# Surrogate-model predictions

When monoclinic PdSc6Au3S2 (C2/m) is calculated with ML-HSE06, the predicted band gap is 0.00 eV.